Surrogate-model predictions

Within ML-predicted HSE, the Ni-Mg pair (Ni_{i}–Mg_{Zr}) in monoclinic ZrO2 (remark: shallow levels aren't counted) is found to have a transition level below conduction band (0/-1) of 2.5 eV.
Within estimated HSE, the C-Mg pair (C_{i}–Mg_{Si}) in diamond cubic Si (Fd-3m, cubic) (remark: shallow levels aren't counted) is found to have a transition level below conduction band (0/-1) of 0.34 eV.
Cl on As's site next to interstitial Cu in zinc-blende AlAs (F-43m) was studied in ML-predicted HSE (remark: shallow levels aren't counted), where its transition level below conduction band (+1/0) equals 0.24 eV.
Within ML-predicted HSE, Cl on O's site next to interstitial Mn in α-SnO (P4/nmm) (remark: shallow levels aren't counted) is found to have a transition level below conduction band (+3/+2) of 0.53 eV.
Within ML-estimated HSE, the Ca-C pair (Ca_{Ga}–C_{Ga}) in wurtzite GaN (remark: shallow levels aren't counted) is found to have a transition level below conduction band (+1/0) of 2.37 eV.
The Ge-F pair (Ge_{Si}–F_{O}) in HfSiO4 (I41/amd, tetragonal) was studied in ML-predicted HSE (remark: shallow levels aren't counted), where its transition level below conduction band (+1/-1) equals 2.54 eV.
The vacancy-Lu pair (V_{Hf}–Lu_{Hf}) in HfO2 (Pca21, orthorhombic) was studied in ML-predicted HSE (remark: shallow levels aren't counted), where its transition level below conduction band (-2/-3) equals 4.06 eV.
C on Ge's site next to Ni on Ge's site in α-quartz GeO2 (P3121) was studied in surrogate HSE (remark: shallow levels aren't counted), where its transition level below conduction band (0/-1) equals 2.79 eV.
Within ML-HSE, the W-Ge pair (W_{B}–Ge_{B}) in h-BN (remark: shallow levels aren't counted) is found to have a transition level below conduction band (-1/-2) of 0.25 eV.
The Cu-Be pair (Cu_{i}–Be_{C}) in diamond (C) was studied in ML-HSE (remark: shallow levels aren't counted), where its transition level below conduction band (+1/0) equals 4.74 eV.
Within ML-HSE, the Sr-Lu pair (Sr_{Zr}–Lu_{Hf}) in HfZrO4 (Pc, monoclinic) (long-range-ordered alloy) (remark: shallow levels aren't counted) is found to have a transition level below conduction band (+2/+1) of 5.15 eV.
Within surrogate HSE, an interstitial vanadium atom next to La substituting for Al in alpha-Al2O3 (R-3c, rhombohedral) (remark: shallow levels aren't counted) is found to have a transition level below conduction band (-1/-2) of 0.09 eV.